NiTe4Mo3Pt2 (space group P63/m, hexagonal); ML-r2SCAN; bulk elastic modulus: 55 GPa
a-La0.51Si0.37Al0.12O0.9N0.53; an ML model of a learned potential; density: 4.9 g/cm3
Ag2In2TeSe3 (space group C2, monoclinic), scandium-on-silver substitution; ML-r²SCAN+rVV10 with HSE06 band edges (remark: further charges may be stable); (+/0) charge transition level above the VBM: 0.9 eV
Ti3Sn8GeO24 (space group Pbcn, orthorhombic); ML-r²SCAN+D4; formation energy per atom: -2.3 eV/atom
Sn in the Al matrix (T = 450 K); ML-r2SCAN; ΔG_seg at grain boundaries: -0.7 eV
AgAlSn (space group P4/nmm, tetragonal); ML-HSE06; predicted bandgap energy: 0.0 eV
Sr3CrGaSeO5 (space group Cmcm, orthorhombic); ML-r2SCAN; bulk elastic modulus: 103 GPa
LaScO3–BaHf0.5Zr0.5O3 heterointerface, strained to KTaO3 (001); an ML model of a dielectric-dependent hybrid+SOC (remark: this method failed a lab check); VBM of LaScO3 relative to BaZr0.5Hf0.5O3: 0.4 eV
Ba8AgP5 (space group P21/m, monoclinic); ML-r²SCAN+rVV10; mean κ_lat at 300 K with no phonon–isotope scattering (r2SCAN phonon BTE): 0.9 W/(m·K)
V2O5(001) with an YScO3(100) overlayer; ML-r²SCAN+rVV10 with HSE06 band edges; VBM of YScO3 relative to V2O5: 1.6 eV
a-Te62As21Se9Sb8; ML-r²SCAN+D3 (remark: a learned potential made the glass); predicted electronic gap not counting tail states: 1.0 eV
a-As2Si2O9 on 4H-SiC; ML-r²SCAN with hybrid band edges (remark: a learned potential made the glass; this method failed a lab check); CBM of As2Si2O9 relative to 4H-SiC: 1.9 eV
Cd3TeSe2 (space group Cc, monoclinic); ML-r²SCAN+rVV10; predicted bandgap energy: 1.0 eV
a-S64Sb28As8; an ML model of a learned potential; density: 3.7 g/cm3
La2MgN (space group Pnma, orthorhombic); ML-r²SCAN+rVV10; plasma energy: 1.9 eV
Al2Zn3In4Rh9 (space group P-4n2); ML-r2SCAN; plasma energy: 4.9 eV
MgZr3O4N2 (space group P1, triclinic); ML-r2SCAN; conduction-band effective mass: 1.5 m0
ZrW2(100) on a ZnSb(010) substrate; ML-r²SCAN+rVV10 (remark: this method failed a lab check); interfacial work of separation: 3.2 J m⁻²
a-Se41Te27Ge23Sb9; ML-r²SCAN+D3 (remark: a learned potential made the glass); formation energy: -0.1 eV/atom
a-Mg0.8In0.2O1.1 on SiGe3; ML-r²SCAN with hybrid band edges (remark: a learned potential made the glass; this method failed a lab check); CBM of Mg0.8In0.2O1.1 relative to SiGe3: 0.8 eV
Na5SnAs3 (space group P21/c), Sn migration by the interstitial mechanism, charge: 3, path: the easiest; ML-HSE06 on a learned potential's paths; migration barrier: 0.5 eV
single-layer HfSe2 contacted by Cd(10-10); ML-r²SCAN+rVV10; unrelaxed work of adhesion: 0.4 J m⁻²
AgHgGaS3 (space group Cm); ML-r2SCAN; effective mass (holes): 0.8 m0
TaTe4(100) on a bcc W(111) substrate, coincidence cell 4; ML-r²SCAN+rVV10 (remark: this method failed a lab check); interfacial work of separation: 2.3 J m⁻²
LaS(100) on a TiCoSb(110) substrate; ML-r²SCAN+rVV10 (remark: this method failed a lab check); interfacial work of separation: 1.6 J m⁻²
CsRb2TlSe2 (space group P21, monoclinic); ML-DD-r²SCANH with spin-orbit coupling; predicted bandgap energy: 2.8 eV
K4Cu2TeSeS (space group I-42m, tetragonal); ML-r²SCANh; predicted bandgap energy: 2.5 eV
Co2TaAsO6 (space group R-3, rhombohedral); ML-r²SCAN+U (remark: without LO-TO splitting); ω_max(Γ): 807 cm^-1
La2Sc4Si3O2 (space group I4/mmm, tetragonal); ML-r2SCAN; predicted bandgap energy: 0.0 eV
a-Te51Se22Ge18Ga9; an ML model of a learned potential; density: 5.1 g/cm3
a-HfO2-SnO2 (molar ratio 66:34); ML-r2SCAN (remark: a learned potential made the glass); total dielectric constant (electronic + ionic): 17
AlVSiBO6 (space group C2, monoclinic); ML-HSE06; electronic contribution to the dielectric constant: 3.2